Rough figures, taken from calculations and perturbed at random.

The approximate r²SCAN result for the lowest energy found relative to the nearest-neighbour configuration for defects 5.45 Å apart in charge state -1 of the tin–indium complex (Sn_Si–In_Si) in elemental silicon is -0.07 eV.
Modelling Si on Sb's site next to Te on Sb's site in zinc-blende GaSb (F-43m) with approximate r²SCAN, one finds that the lowest energy found relative to the nearest-neighbour configuration for defects 6.13 Å apart in charge state 0 is -0.07 eV.
The approximate r²SCAN number for the lowest energy found relative to the nearest-neighbour configuration for defects 3.38 Å apart in charge state -1 of the carbon–carbon complex (C_Si–C_N) in β-trisilicon tetranitride is 1.1 eV.
For N on O's site next to Y on Zr's site in monoclinic ZrO2 (P21/c), the lowest energy found relative to the nearest-neighbour configuration for defects 4.05 Å apart in charge state -2 expected from approximate r²SCAN is about -0.09 eV.
For the titanium–germanium complex (Ti_Al–Ge_Al) in alpha-aluminium oxide (R-3c), approximate r²SCAN gives the lowest energy found relative to the nearest-neighbour configuration for defects 3.85 Å apart in charge state +2 as -0.15 eV.
Approximate r²SCAN | the titanium–carbon complex (Ti_Al–C_N) in aluminium nitride | lowest energy found relative to the nearest-neighbour configuration for defects 3.08 Å apart in charge state 0 | 0.5 eV
In this work, the lowest energy found relative to the nearest-neighbour configuration for defects 5.67 Å apart in charge state -2 for the zinc–magnesium complex (Zn_Ga–Mg_Ga) in gallium(III) arsenide at the approximate r²SCAN level is about -0.2 eV.
Applied to the antimony–nitrogen complex (Sb_Sn–N_O) in rutile stannic oxide (P4_2/mnm), approximate r²SCAN gives the lowest energy found relative to the nearest-neighbour configuration for defects 4.83 Å apart in charge state 0 as 0.7 eV.
With approximate r²SCAN, the lowest energy found relative to the nearest-neighbour configuration for defects 4.37 Å apart in charge state 0 for the vacancy–carbon complex (V_O–C_O) in bixbyite indium sesquioxide (Ia-3) is about 1.3 eV.
The approximate r²SCAN functional places the lowest energy found relative to the nearest-neighbour configuration for defects 4.92 Å apart in charge state -4 for C on O's site next to Mg on Hf's site in monoclinic HfO2 (P21/c) at -1.07 eV.
Estimated lowest energy found relative to the nearest-neighbour configuration for defects 4.28 Å apart in charge state +1 for the tin–fluorine complex (Sn_Hf–F_O) in monoclinic hafnium dioxide (P2_1/c) (approximate r²SCAN): about 0.15 eV.
For the vacancy–indium complex (V_O–In_Hf) in monoclinic hafnium dioxide, we find the approximate r²SCAN lowest energy found relative to the nearest-neighbour configuration for defects 3.73 Å apart in charge state +1 to be about 0.53 eV.
The lowest energy found relative to the nearest-neighbour configuration for defects 4.54 Å apart in charge state -2 for the lutetium–lutetium complex (Lu_Hf–Lu_Hf) in m-hafnium dioxide, according to approximate r²SCAN, is about -0.22 eV.
Entry for the tantalum–fluorine complex (Ta_Sn–F_O) in rutile stannic oxide: approximate r²SCAN lowest energy found relative to the nearest-neighbour configuration for defects 3.61 Å apart in charge state +2 = 0.02 eV.
Evaluating the lowest energy found relative to the nearest-neighbour configuration for defects 3.15 Å apart in charge state +4 for vanadium incorporated on the silicon sublattice adjacent to fluorine incorporated on the carbon sublattice in 4H-carborundum (P6_3mc) (remark: F_C–vanadium_Si(+4) may not be converged) with approximate r²SCAN gives 0.92 eV.
Based on approximate r²SCAN, the lowest energy found relative to the nearest-neighbour configuration for defects 4.22 Å apart in charge state -1 for the tantalum–carbon complex (Ta_Hf–C_O) in orthorhombic hafnium dioxide (Pca2_1) is estimated at about 0.90 eV.
Here the lowest energy found relative to the nearest-neighbour configuration for defects 4.48 Å apart in charge state -2 for the nitrogen–nitrogen complex (N_O–N_O) in cubic scandium(III) oxide is given by approximate r²SCAN as -0.04 eV.
